According to ML-r2SCAN with HSE06 band edges, Mg vacancy in Mg3GeO (Pm-3m) (in the growth that favours it most) (remark: further charges may be stable) has a defect formation enthalpy with the Fermi energy at midgap of 0.19 eV.
According to ML-r2SCAN+rVV10, the ordered K$_{0.75}$Na$_{0.25}$TlBr$_2$(10-17) surface (R-3m) has a specific surface energy of 0.25 J/m2.
According to ML-r2SCAN, melt-quenched amorphous Fe$_{71}$B$_{15}$Nb$_9$Ge$_5$ (remark: a learned potential made the glass; the modulus is about 15% above a fully relaxed glass's) has an elastic modulus of 155 GPa.
According to ML-PBEsol, LiCaRh$_2$Sb$_2$ (P-3m1) has an electron-phonon resistivity at 300 K of 27.1 μΩ-cm.